Q: What does ML-DFT-HSE06 give for CaAcCr2O8 in I-4m2?
A: The estimated band gap Eg is 1.69 eV.

Q: What does ML-DFT-r2SCAN give for zinc orthoborate in R-3c?
A: The modulus of rigidity (G) is 30.8 GPa.

Q: What does ML-DFT-r2SCAN give for SrAl2TiO3N2 in P212121 (remark: without LO-TO splitting)?
A: The highest phonon wavenumber at q = 0 (without LO–TO splitting) is 935 cm-1.

Task: estimate the ML-r²SCAN with hybrid band edges result for amorphous Ca0.7Ti0.3O1.3/4H-SiC (remark: a learned potential made the glass; this method failed a lab check).
Answer: conduction band offset (CBO, Ca0.7Ti0.3O1.3 relative to 4H-SiC) -0.13 eV

Q: What does ML-DFT-PBEsol give for ScRhGa5 in P-6m2?
A: The ρ(300 K) is 19.4 μΩ·cm.

Task: estimate the ML-DFT-HSE06 result for Tb2ScVO7 in Imma (remark: 4f levels left out).
Answer: estimated band gap Eg 2.94 eV

Q: What does ML-DFT-HSE06 give for a (2 2 -1)-oriented MgCdTeSO7 surface in C2/c (from the bulk band edges)?
A: The ionization energy is 8.18 eV.

Q: What does ML-HSE06 with spin–orbit coupling give for the CdMgS (Cd fraction 0.0625)–GeSn (Sn fraction 0.09375) heterointerface (substrate: Al0.75Ga0.25As(110)) (remark: this method failed a lab check)?
A: The barrier height for holes going from Cd0.0625Mg0.9375S to Ge0.90625Sn0.09375 is -2.49 eV.

Task: estimate the ML-DFT-r2SCAN result for InGa2CrO6 in C2/c (remark: without LO-TO splitting).
Answer: highest phonon wavenumber at q = 0 (without LO–TO splitting) 747 cm-1

Q: What does ML-DFT-r2SCAN give for W2LaB2 in P4/mbm?
A: The modulus of rigidity (G) is 116 GPa.

Q: What does ML-r²SCAN+rVV10 give for Tl(10-10)/h-BN monolayer?
A: The unrelaxed W_sep is 0.26 J/m².

Q: What does ML-DFT-r2SCAN give for IrSnAs in P-62m (remark: without LO-TO splitting)?
A: The highest phonon wavenumber at q = 0 (without LO–TO splitting) is 230 cm-1.